crystal, space group, theory, result
TlAlPd₂, "R3m, rhombohedral", ML-r2SCAN, magnetic moment per atom 0.000 μ_B/atom
Fr2ZnTiS4, Fddd, ML-r2SCAN+rVV10 shifted to the HSE06 gap, n(0) 2.07
Pb₂RhNa₆, "R3̄m, rhombohedral", ML-r2SCAN, magnetic moment per atom 0.000 μ_B/atom
LiLaBaTe₂S, "P1̄, triclinic", ML-r2SCAN+rVV10, B/G 1.67
Hf2W6CoAl, P2/m, ML-r2SCAN, magnetization 0.006 T
PtFe₂Zr₅, "I4/mcm, tetragonal", ML-r2SCAN, best-axis ρλ 18.8 ×10⁻¹⁶ Ω m²
Ta₇Ti₃S₂₀, "P2₁, monoclinic", ML-r2SCAN, mass density 5.53 g/cc
SrRhP, I41md, ML-r2SCAN, mass density 5.84 g/cc